Properties predicted by machine learning for known or invented materials (not first-principles results).

Compound	Symmetry	Method	Bulk modulus [GPa]
Al5N4	Pca21, orthorhombic	ML-r2SCAN	170
CrZnSn	I4/mmm, tetragonal	ML-r2SCAN	75
Ca3Pd4Mo4N3	I4/mmm	ML-r2SCAN	146
Sc5Sb4Se	Immm	ML-r2SCAN+rVV10	75